Formula & Theory & Remark & Threshold-voltage change (ΔV_TH) [V] \\
\hline
amorphous SiO2/HfO2 with an oxide layer of 75% P and 25% Po & ML-r2SCAN meta-GGA & a learned potential made the glass; this method failed a lab check; the HfO2 is largely crystalline & -1.00 \\
amorphous SiO2/HfO2 stack with an oxide layer whose cations are 75% cesium and 25% polonium & ML-r2SCAN meta-GGA & a learned potential made the glass; this method failed a lab check; the HfO2 is largely crystalline & -1.94 \\
a-SiO2/tungsten oxide/a-HfO2 heterostructure with an interlayer cation sheet density of 10.9×10¹⁴ cm⁻² & ML-r2SCAN meta-GGA & a learned potential made the glass; this method failed a lab check; the HfO2 is largely crystalline & -0.22 \\
a-SiO2/neodymium oxide/a-HfO2 heterostructure with an interlayer cation sheet density of 3.6×10¹⁴ cm⁻² & ML-r2SCAN meta-GGA & a learned potential made the glass; this method failed a lab check; the HfO2 is largely crystalline & -0.57 \\
amorphous SiO2/HfO2 stack with an oxide layer whose cations are 75% cerium and 25% tellurium & ML-r2SCAN meta-GGA & a learned potential made the glass; this method failed a lab check; the HfO2 is largely crystalline & -0.56 \\
amorphous SiO2/HfO2 with an oxide layer of 75% Nd and 25% Na & ML-r2SCAN meta-GGA & a learned potential made the glass; this method failed a lab check; the HfO2 is largely crystalline & -0.93 \\
amorphous SiO2/HfO2 stack with an oxide layer whose cations are 75% lanthanum and 25% technetium & ML-r2SCAN meta-GGA & a learned potential made the glass; this method failed a lab check; the HfO2 is largely crystalline & -0.53 \\
amorphous SiO2/HfO2 with an oxide layer of 50% Mg and 50% P & ML-r2SCAN meta-GGA & a learned potential made the glass; this method failed a lab check; the HfO2 is largely crystalline & -0.32 \\
amorphous SiO2/HfO2 with an oxide layer of 75% Te and 25% B & ML-r2SCAN meta-GGA & a learned potential made the glass; this method failed a lab check; the HfO2 is largely crystalline & -0.86 \\
amorphous SiO2/HfO2 with an oxide layer of 50% Mg and 50% Sm & ML-r2SCAN meta-GGA & a learned potential made the glass; this method failed a lab check; the HfO2 is largely crystalline & -0.43 \\
amorphous SiO2/HfO2 stack with an oxide layer whose cations are 75% boron and 25% thulium & ML-r2SCAN meta-GGA & a learned potential made the glass; this method failed a lab check; the HfO2 is largely crystalline & -0.19 \\
amorphous SiO2/HfO2 stack with an oxide layer whose cations are 50% aluminum and 50% holmium & ML-r2SCAN meta-GGA & a learned potential made the glass; this method failed a lab check; the HfO2 is largely crystalline & -0.15 \\
amorphous SiO2/HfO2 stack with an oxide layer whose cations are 75% barium and 25% holmium & ML-r2SCAN meta-GGA & a learned potential made the glass; this method failed a lab check; the HfO2 is largely crystalline & -1.15 \\
amorphous SiO2/HfO2 stack with an oxide layer whose cations are 75% magnesium and 25% praseodymium & ML-r2SCAN meta-GGA & a learned potential made the glass; this method failed a lab check; the HfO2 is largely crystalline & -0.44 \\
amorphous SiO2/HfO2 stack with an oxide layer whose cations are 50% terbium and 50% thulium & ML-r2SCAN meta-GGA & a learned potential made the glass; this method failed a lab check; the HfO2 is largely crystalline & -0.33 \\
amorphous SiO2/HfO2 stack with an oxide layer whose cations are 75% germanium and 25% boron & ML-r2SCAN meta-GGA & a learned potential made the glass; this method failed a lab check; the HfO2 is largely crystalline & -0.11 \\
amorphous SiO2/HfO2 stack with an oxide layer whose cations are 75% indium and 25% phosphorus & ML-r2SCAN meta-GGA & a learned potential made the glass; this method failed a lab check; the HfO2 is largely crystalline & -0.19 \\
amorphous SiO2/HfO2 with an oxide layer of 50% P and 50% Mg & ML-r2SCAN meta-GGA & a learned potential made the glass; this method failed a lab check; the HfO2 is largely crystalline & -0.33 \\
amorphous SiO2/HfO2 stack with an oxide layer whose cations are 75% tantalum and 25% vanadium & ML-r2SCAN meta-GGA & a learned potential made the glass; this method failed a lab check; the HfO2 is largely crystalline & -0.29 \\
amorphous SiO2/HfO2 with an oxide layer of 75% Na and 25% Dy & ML-r2SCAN meta-GGA & a learned potential made the glass; this method failed a lab check; the HfO2 is largely crystalline & -1.35 \\
amorphous SiO2/HfO2 with an oxide layer of 75% Ge and 25% Nd & ML-r2SCAN meta-GGA & a learned potential made the glass; this method failed a lab check; the HfO2 is largely crystalline & -0.20 \\
amorphous SiO2/HfO2 stack with an oxide layer whose cations are 75% lanthanum and 25% scandium & ML-r2SCAN meta-GGA & a learned potential made the glass; this method failed a lab check; the HfO2 is largely crystalline & -0.54 \\
amorphous SiO2/HfO2 stack with an oxide layer whose cations are 50% dysprosium and 50% protactinium & ML-r2SCAN meta-GGA & a learned potential made the glass; this method failed a lab check; the HfO2 is largely crystalline & -0.18 \\
amorphous SiO2/HfO2 stack with an oxide layer whose cations are 75% lutetium and 25% uranium & ML-r2SCAN meta-GGA & a learned potential made the glass; this method failed a lab check; the HfO2 is largely crystalline & -0.14 \\